The numbers that follow are not calculations or measurements: all are machine-learned estimates of what the specified method would give. Some random noise has been added.

Question: For the first-neighbour pair formed by Cr occupying one Si site and the Se-on-Si substitution in silicon (remark: all defects neutral), what is the defect-pair binding energy in estimated HSE06? Answer: 2.0 eV.
Checked the estimated HSE06 total binding energy (energy released on assembling the neutral cluster from isolated neutral defects) for a vacancy decorated with two Ge and two In on adjacent substitutional sites in Si and got 4.1 eV.
Within the estimated HSE06 approximation, the binding energy for an extra Na atom between lattice sites and substitutional Nb on the B site in adjacent positions in the BN (F-43m) lattice (remark: all defects neutral) takes the value about 0.5 eV.
In the estimated r2SCAN description of the CoSi/Si(111) heterointerface hosting one Sc atom in an interstitial position (remark: an idealized interface), the interfacial segregation energy (energy at the preferred interface site, taking the semiconductor interior as zero) is about -3.45 eV.
According to estimated r2SCAN, the best-site segregation energy (interface minus semiconductor interior) for interstitial Mo at the junction of PdGe and Si(001) (remark: an idealized interface) equals -1.9 eV.
If estimated HSE06 is used for the first-neighbour pair formed by substitutional N on the O site and a single S interstitial in wurtzite BeO, the resulting pair binding energy (neutral charge states, negative if unbound) is 3.58 eV.
For wurtzite GaN with Te occupying one N site sitting right next to the C_i defect, the neutral binding energy (referenced to the two isolated neutral defects, positive if pairing is favoured) at the estimated HSE06 level of theory is 1.76 eV.
Modelling the Ir(111)/Nb2O5(110) (B-type pentoxide structure) stack with O at 4.1 atoms per nm² between the layers (remark: this method failed a lab check: a work of adhesion's change between two substrates) with estimated r2SCAN+rVV10, one finds that the relaxed separation energy per unit area is 0.62 J/m2.
Within the estimated r2SCAN+rVV10 approximation, the interfacial work of separation (both surfaces relaxed, impurity retained by the one that binds it more strongly) for the Rh(111)/IrO2(101) (rutile structure) boundary decorated with C impurities at 1.3e15 cm⁻² (remark: this method has passed no lab check, and failed one on pairs that react) takes the value 2.96 J/m2.
The estimated r2SCAN value of the work of separation (relaxed separated slabs minus the joined interface, per unit area, with the impurity on its preferred side) for the interface between W(110) and rock salt-type MgO(110) containing an amount of Mg equivalent to 0.86 ML (remark: not checked against measurements) is 1.4 J/m2.
In estimated HSE06, the binding energy associated with the 1NN complex of an interstitial Hf atom with a single In atom replacing Si in SiGe (remark: all defects neutral) is 1.7 eV.
Q: What is the estimated HSE06 incremental binding energy (separate cluster and interstitial minus the combined complex, all neutral) for the defect in silicon made by adding a single Co interstitial to a vacancy with three Ga on neighbouring lattice sites? A: 2.1 eV.
The estimated r2SCAN+rVV10 number for the relaxed work of separation (cost per unit area of detaching the film, with the impurity on the more favourable face) of Sb(0001) in contact with Sr-ended cubic perovskite-type SrMoO3(001) across an interface containing 12.0 atoms of H per square nanometre (remark: this method has passed no lab check, and failed one on pairs that react) is 0.37 J/m2.
The predicted pairwise binding energy for substitutional P directly beside one Cu atom in an interstitial position in silicon (remark: all defects neutral), using estimated HSE06, is 0.28 eV.
In the estimated r2SCAN description of B at an interstitial site at the junction of Ta and Si(001) (remark: an idealized interface), the interfacial segregation energy is -4.0 eV.
Question: For a layer of Co(0001) on a substrate of fluorite-type ThO2(111) with O at a dose of 5.3e14 cm^-2 sandwiched between them (remark: not checked against measurements), what is the relaxed interfacial work of separation in estimated r2SCAN? Answer: 0.7 J/m².
Estimated r2SCAN predicts the relaxed work of separation (impurity left on the energetically preferred surface) for Al(001) on VN(001) (rock salt structure) with 6.6 atoms of C per square nanometre between them (remark: not checked against measurements) to be about 0.7 J/m².
The value we adopt for the estimated HSE06 binding energy (drop in energy from two distant neutral defects to one neutral pair) of BN (F-43m) containing Re occupying one B site and a single La atom replacing B as nearest neighbours is 0.5 eV.
